Output of a DFT surrogate for materials that may not exist (not simulated directly)

According to ML-r2SCAN+D4, the (0001) Co$_{5}$As$_{2}$ surface (P6$_{3}$cm) has a work function of 4.52 eV. At the ML-r2SCAN meta-GGA level, the (100) surface of Ti3Cu4Ge4 (Immm) shows a work function of 4.62 eV. At the ML-r2SCAN meta-GGA level, the (20$\bar{1}$) Cs$_{2}$C$_{12}$Te$_{3}$ surface (Pm) shows a work function of 3.38 eV. According to ML-r2SCAN meta-GGA, the (0001) NaU$_{2}$Hf$_{4}$Sb$_{7}$ surface (P6$_{3}$/mmc) has a work function of 2.07 eV. At the ML-DFT-LDA level, the (021) SrCa$_{2}$Be$_{2}$ZnGe$_{3}$ surface (Cmcm) shows a work function of 3.64 eV. At the ML-r2SCAN+rVV10 level, the (102) Sc$_{2}$Bi$_{2}$Te$_{6}$WAu surface (I4/mmm) shows a work function of 4.46 eV. At the ML-r2SCAN meta-GGA level, the (11-20) surface of CaRh3In2 (R3m) shows a work function of 4.00 eV. At the ML-r2SCAN meta-GGA level, the (111) CaPd$_{3}$N surface (Pm$\bar{3}$m) shows a work function of 4.07 eV.